Properties predicted by machine learning for known or invented materials.

ML-r2SCAN predicts that La4RhSn2 [P2_1/m] has a θD of 182 K.

ML-r2SCAN gives NaAg2Ga2 [P4/nmm] a θD of 192 K.